ML estimates for possibly hypothetical materials.

We ran ML-r2SCAN+rVV10 on HgWSeS3 (P3m1, trigonal) (temperature: 300) and found that its mean lattice thermal conductivity with one isotope of each element at 300 K by the Boltzmann equation in r2SCAN is 6.5 W/(m K).

We ran ML-r2SCAN meta-GGA on Zn4B6O12S (I-43m, cubic) (at 300 kelvin) and found that its isotopically pure lattice thermal conductivity is 24.4 W/(m K).

When SnCuLa2O6 (P2_1/m, monoclinic) (at 300 kelvin) is calculated with ML-r2SCAN+U, the isotopically pure lattice thermal conductivity is 3.20 W/(m K).

When Cu3AuF8 (P-1) (at 300 K) is calculated with ML-r2SCAN meta-GGA, the isotopically pure lattice thermal conductivity is 1.54 W/(m K).

When C9H13N5O5 (P2_1, monoclinic) (at 300 kelvin) is calculated with ML-r2SCAN meta-GGA, the isotopically pure lattice thermal conductivity is 1.32 W/(m K).

We ran ML-r2SCAN+rVV10 on Ga15AgO16F16 (P2, monoclinic) (at 300 kelvin) and found that its isotopically pure lattice thermal conductivity is 6.0 W/(m K).

We ran ML-r2SCAN meta-GGA on Ba3MgTa2O9 (P-3m1) and found that its mean lattice thermal conductivity with one isotope of each element at 300 K by the Boltzmann equation in r2SCAN is 6.4 W/(m K).

We ran ML-r2SCAN meta-GGA on In4N2S3 (Pnnm, orthorhombic) (at 300 kelvin) and found that its isotopically pure lattice thermal conductivity is 4.2 W/(m K).

When Th3AgCuAuO6 (P3) (temperature: 300) is calculated with ML-r2SCAN meta-GGA, the mean lattice thermal conductivity with one isotope of each element at 300 K by the Boltzmann equation in r2SCAN is 3.4 W/(m K).

We ran ML-r2SCAN+rVV10 on Hg2CdSe2S (Cmc21) and found that its mean lattice thermal conductivity with one isotope of each element at 300 K by the Boltzmann equation in r2SCAN is 0.43 W/(m K).

We ran ML-r2SCAN+rVV10 on CuMgCs4SiS5 (Cm, monoclinic) (at 300 kelvin) and found that its isotopically pure lattice thermal conductivity is 0.57 W/(m K).

We ran ML-r2SCAN meta-GGA on Li3TaO4 (Pmn21) (at 300 K) and found that its isotopically pure lattice thermal conductivity is 12.1 W/(m K).